{"formula": "rhombohedral Bi(0001)/tetragonal Sr3Ti2O7(001) junction", "xc": "ML-r²SCAN+rVV10", "remark": "this method failed a lab check", "work of separation [J m-2]": 0.32}
{"formula": "R-3m Sr2NI(10-14) on R-3m KNdTe2(0001)", "xc": "ML-r²SCAN+rVV10", "remark": "this method failed a lab check", "work of separation [J m-2]": 0.33}
{"formula": "rhombohedral Bi2Te3(0001)/orthorhombic AlGaN2(100) [wurtzite (11-20)] junction, fit 4", "xc": "ML-r²SCAN+rVV10", "remark": "this method failed a lab check", "work of separation [J m-2]": 0.43}
{"formula": "tetragonal CdGeAs2(110)/tetragonal SrO2(001) junction", "xc": "ML-r²SCAN+rVV10", "remark": "this method failed a lab check", "work of separation [J m-2]": 0.49}
{"formula": "NaCl-type KH(100)/tetragonal PbF4(001) junction", "xc": "ML-r²SCAN+rVV10", "remark": "this method failed a lab check", "work of separation [J m-2]": 1.15}
{"formula": "tetragonal LaCuOS(001)/orthorhombic Sb2Se3(100) junction", "xc": "ML-r²SCAN+rVV10", "remark": "this method failed a lab check", "work of separation [J m-2]": 0.69}
{"formula": "Pnma GeS(001) on R-3c GaF3(01-12)", "xc": "ML-r²SCAN+rVV10", "remark": "this method failed a lab check", "work of separation [J m-2]": 0.27}
{"formula": "R-3 BaSnF6(01-12) on P21/m HfS3(001)", "xc": "ML-r²SCAN+rVV10", "remark": "this method failed a lab check", "work of separation [J m-2]": 0.24}
{"formula": "P4/nmm SnO(001) on R-3m RbTbS2(10-11)", "xc": "ML-r²SCAN+rVV10", "remark": "this method failed a lab check", "work of separation [J m-2]": 0.16}
{"formula": "bcc Cs(110)/monoclinic GdNbO4(010) junction", "xc": "ML-r²SCAN+rVV10", "remark": "this method failed a lab check", "work of separation [J m-2]": 0.42}
{"formula": "R-3m Bi4Se3(0001) on Pmc21 ScAlN2(100) [wurtzite (11-20)], fit 2", "xc": "ML-r²SCAN+rVV10", "remark": "this method failed a lab check", "work of separation [J m-2]": 0.72}
{"formula": "face-centered cubic Pb(111)/tetragonal TeO2(101) junction", "xc": "ML-r²SCAN+rVV10", "remark": "this method failed a lab check", "work of separation [J m-2]": 0.48}
{"formula": "I4/m Hf5Te4(110) on Fm-3m AcH2(111)", "xc": "ML-r²SCAN+rVV10", "remark": "this method failed a lab check", "work of separation [J m-2]": 1.07}
{"formula": "orthorhombic FeP2(010)/rhombohedral RbErS2(0001) junction", "xc": "ML-r²SCAN+rVV10", "remark": "this method failed a lab check", "work of separation [J m-2]": 0.35}
{"formula": "Ibam Ba2ZnBi2(010) on P4/mmm FePd(100), fit 3", "xc": "ML-r²SCAN+rVV10", "remark": "this method failed a lab check", "work of separation [J m-2]": 1.72}
{"formula": "P63/mmc NiSb(10-10) on Pnma PbBr2(001), fit 2", "xc": "ML-r²SCAN+rVV10", "remark": "this method failed a lab check", "work of separation [J m-2]": 0.34}